Machine-learning estimates, not calculations

{"formula": "4H-carborundum", "case": "Fe_{i}–Ti_{C}", "xc": "ML-estimated DFT-HSE06", "remark": "shallow levels aren't counted", "transition level ε(1+/0) measured down from the CBM [eV]": 1.02}
{"formula": "cubic Y2O3", "sg": "Ia-3", "case": "P on Y's site next to a vacancy of O", "xc": "ML-estimated DFT-HSE06", "remark": "shallow levels aren't counted", "transition level ε(0/1-) measured down from the CBM [eV]": 1.23}
{"formula": "polar orthorhombic hafnium(IV) oxide", "sg": "Pca21", "case": "H_{i}–B_{Hf}", "xc": "ML-predicted DFT-HSE06", "remark": "shallow levels aren't counted", "transition level ε(0/2-) measured down from the CBM [eV]": 1.84}
{"formula": "diamond cubic Si", "sg": "Fd-3m", "case": "Te on Si's site next to interstitial Cu", "xc": "ML-predicted DFT-HSE06", "remark": "shallow levels aren't counted", "transition level ε(2+/1+) measured down from the CBM [eV]": 0.82}
{"formula": "alpha-quartz SiO2", "sg": "P3221", "case": "P on Si's site next to interstitial K", "xc": "ML-DFT-HSE06", "remark": "shallow levels aren't counted", "transition level ε(2+/0) measured down from the CBM [eV]": 3.42}
{"formula": "beta-Ga2O3", "sg": "C2/m", "case": "Mg on Ga's site next to Re on Ga's site", "xc": "surrogate DFT-HSE06", "remark": "shallow levels aren't counted", "transition level ε(2+/1+) measured down from the CBM [eV]": 2.34}
{"formula": "w-aluminium nitride", "case": "pair made of vanadium in an interstitial position and Ta replacing Al", "xc": "estimated DFT-HSE06", "remark": "shallow levels aren't counted", "transition level ε(4+/3+) measured down from the CBM [eV]": 3.73}
{"formula": "HfZrO4 (hafnium zirconate)", "sg": "Pc", "case": "Si_{Zr}–S_{O}, modeled as an ordered alloy", "xc": "surrogate DFT-HSE06", "remark": "shallow levels aren't counted", "transition level ε(8+/6+) measured down from the CBM [eV]": 4.94}
{"formula": "InGaZnO4 (indium gallium zinc oxide)", "sg": "P2/m", "case": "Y_{Zn}–Be_{Ga}, modeled as an ordered alloy", "xc": "ML-predicted DFT-HSE06", "remark": "shallow levels aren't counted", "transition level ε(1+/0) measured down from the CBM [eV]": 2.53}
{"formula": "MgO (magnesium monoxide)", "sg": "Fm-3m", "case": "C_{i}–Sc_{Mg}", "xc": "ML-predicted DFT-HSE06", "remark": "shallow levels aren't counted", "transition level ε(1+/0) measured down from the CBM [eV]": 2.59}
{"formula": "zircon-type hafnium(IV) silicate", "case": "F_{i}–Al_{Hf}", "xc": "ML-predicted DFT-HSE06", "remark": "shallow levels aren't counted", "transition level ε(0/1-) measured down from the CBM [eV]": 5.41}
{"formula": "zinc-blende indium monophosphide", "sg": "F-43m", "case": "O_{i}–V_{In}", "xc": "ML-DFT-HSE06", "remark": "shallow levels aren't counted", "transition level ε(1-/2-) measured down from the CBM [eV]": 0.36}